| crystal | space group | case | method | result |
|---|---|---|---|---|
| strontium vanadium antimonide Sr$_{3}$VSb$_{3}$ | P2$_{1}$/c, no. 14 | - | ML-DFT (r2SCAN) | effective mass of holes 2.76 m_e |
| MgCu4SnP2S8F2 | P-1 | - | ML-r2SCAN+rVV10 | effective mass of holes 2.12 m_e |
| K$_{2}$Hf(PO$_{4}$)$_{2}$ | P-3, no. 147 | - | ML-DFT (r2SCAN) | effective mass of holes 13.5 m_e |
| MgGe$_{2}$O$_{5}$ | Pnma, no. 62 | - | ML-DFT (r2SCAN) | effective mass of holes 5.8 m_e |
| BaZnAs$_{2}$O$_{5}$ | P-1, no. 2 | - | ML-DFT (r2SCAN) | effective mass of holes 4.4 m_e |
| Rb$_{3}$Y(VO$_{4}$)$_{2}$ | P-1, no. 2 | - | ML-DFT (r2SCAN) | effective mass of holes 10.4 m_e |
| francium rubidium iodide FrRb$_{2}$I$_{3}$ | R3m, no. 160 | - | ML-r2SCAN+rVV10 | effective mass of holes 3.5 m_e |
| Bi$_{4}$O$_{5}$Cl$_{2}$ | P2$_{1}$, no. 4 | - | ML-DFT (r2SCAN) | effective mass of holes 5.1 m_e |
| H$_{19}$C$_{26}$N$_{4}$O$_{3}$F$_{7}$ | C2/c, no. 15 | - | ML-r2SCAN+rVV10 | effective mass of holes 12.6 m_e |
| Fe$_{3}$(AsO$_{4}$)$_{2}$(OH)$_{3}$ | Pbcn, no. 60 | - | ML-r2SCAN+U | effective mass of holes 7.0 m_e |
| lead europium iodide PbEu$_{2}$I$_{6}$ | P-31m, no. 162 | carriers: holes | ML-HSE06 with spin-orbit coupling where it matters, averaged at 300 K | average hole effective mass (HSE06) 23.3 m_e |
| C$_{30}$H$_{35}$N$_{3}$O$_{4}$ | P1, no. 1 | - | ML-r2SCAN+rVV10 | effective mass of holes 14.1 m_e |
| Ba$_{6}$La$_{2}$Pr$_{2}$ZrMnS$_{15}$ | P-1, no. 2 | - | ML-r2SCAN+rVV10 | effective mass of holes 9.4 m_e |
| C$_{5}$H$_{6}$N$_{6}$ | P-4, no. 81 | - | ML-r2SCAN+rVV10 | effective mass of holes 9.5 m_e |
| GaTe3Cl4 | P1 | - | ML-r2SCAN+rVV10 | effective mass of holes 3.3 m_e |
| AgBiOF$_{2}$ | Cmcm, no. 63 | - | ML-DFT (r2SCAN) | effective mass of holes 2.52 m_e |